Machine-learning estimates for possibly hypothetical materials (not simulated directly).

Calculations on Pt3Ru6WY2Zn6 [Pm] with ML-r2SCAN meta-GGA yield a G of 65 GPa. Calculations on the W3Cd–a-ZrO2 interface with ML-r2SCAN meta-GGA (remark: a learned potential made the glass; this method failed a lab check) yield an effective work function of 3.98 eV. Calculations on amorphous La0.56Al0.22Ba0.22O1.39 with ML-r2SCAN meta-GGA (remark: a learned potential made the glass) yield a static dielectric constant of 20.0. With ML-r2SCAN+rVV10, we obtain for the (11-2) surface of C13H32Br2N2O2 [P1] an ionization energy of 5.79 eV. Calculations on amorphous As30S20Si28Te22 with ML-r2SCAN+D3 (remark: a learned potential made the glass) yield a predicted band gap Eg excluding band-tail states of 1.56 eV. Calculations on AgCuNbTe4V [P-3m1] with ML-r2SCAN meta-GGA yield an E_f of -0.31 eV atom⁻¹. With ML-r2SCAN with hybrid band edges, we obtain for amorphous Ta0.7In0.3O2.2 on GaAs (remark: a learned potential made the glass; this method failed a lab check) an electron injection barrier of 1.04 eV. With ML-r2SCAN+rVV10, we obtain for BiLi2O6Ta(010) [Pc] (from the bulk band edges) an ionization energy of 7.73 eV. With ML-HSE06+SOC, we obtain for the Ge/In0.25Al0.625Ga0.125As0.75P0.25 interface, (110) orientation, at the in-plane lattice constant of ZnSe (remark: this method failed a lab check) a conduction band offset of In0.25Al0.625Ga0.125As0.75P0.25 with respect to Ge of 0.11 eV. With ML-r2SCAN meta-GGA, we obtain for LaRh2Si2(101) [P4/nmm] a work function Φ of 2.99 eV. Calculations on AsIn2O6 [C2/m] with ML-r2SCAN+U yield a hole effective mass mh* of 3.9 m0. Calculations on HfNb2Te9 [P21/m] with ML-r2SCAN meta-GGA yield a G of 15.4 GPa.